Neural-network predictions for real and hypothetical materials (not first-principles results).

[ML-DFT (r2SCAN)] crystalline TaFeN2/a-SiO2 (remark: a learned potential made the glass; this method failed a lab check): gate electrode EWF = 4.41 eV
[ML-DFT (r2SCAN)] crystalline TiVN2/a-HfO2 (remark: a learned potential made the glass; this method failed a lab check): gate electrode EWF = 3.88 eV
[ML-DFT (r2SCAN)] crystalline Ti3TaN4/a-Al2O3, interfacial oxygen 4.5 nm⁻² (remark: a learned potential made the glass; this method failed a lab check): gate electrode EWF = 5.22 eV
[ML-DFT (r2SCAN)] crystalline Ga3Mo on amorphous HfO2 (remark: a learned potential made the glass; this method failed a lab check): gate electrode EWF = 4.01 eV
[ML-DFT (r2SCAN)] V/a-SiO2 (remark: a learned potential made the glass; this method failed a lab check): gate electrode EWF = 3.92 eV
[ML-DFT (r2SCAN)] CaY/a-ZrO2 (remark: a learned potential made the glass; this method failed a lab check): gate electrode EWF = 3.55 eV
[ML-DFT (r2SCAN)] crystalline Tc3Mo/a-Al2O3, interfacial oxygen 4.5 nm⁻² (remark: a learned potential made the glass; this method failed a lab check): gate electrode EWF = 4.81 eV
[ML-DFT (r2SCAN)] Ir3Ti/a-ZrO2 (remark: a learned potential made the glass; this method failed a lab check): gate electrode EWF = 4.57 eV
[ML-DFT (r2SCAN)] HfPt on amorphous Al2O3 (remark: a learned potential made the glass; this method failed a lab check): gate electrode EWF = 3.93 eV
[ML-DFT (r2SCAN)] crystalline Ti3YC4/a-ZrO2 (remark: a learned potential made the glass; this method failed a lab check): gate electrode EWF = 3.60 eV
[ML-DFT (r2SCAN)] crystalline MoTiN2 on amorphous ZrO2 (remark: a learned potential made the glass; this method failed a lab check): gate electrode EWF = 3.76 eV
[ML-DFT (r2SCAN)] crystalline AuNb/a-HfO2, interfacial oxygen 2 nm⁻² (remark: a learned potential made the glass; this method failed a lab check): gate electrode EWF = 4.20 eV
[ML-DFT (r2SCAN)] Hf3Ir on amorphous SiO2 (remark: a learned potential made the glass; this method failed a lab check): gate electrode EWF = 3.64 eV
[ML-DFT (r2SCAN)] SiPt/a-HfO2 (remark: a learned potential made the glass; this method failed a lab check): gate electrode EWF = 4.12 eV
[ML-DFT (r2SCAN)] Al3Be/a-SiO2 (remark: a learned potential made the glass; this method failed a lab check): gate electrode EWF = 3.84 eV
[ML-DFT (r2SCAN)] HfLu/a-Al2O3 (remark: a learned potential made the glass; this method failed a lab check): gate electrode EWF = 3.45 eV